{"formula": "HgPoS2", "sg": "R-3m", "xc": "ML-DFT-r2SCAN", "plasma frequency [eV]": 3.69}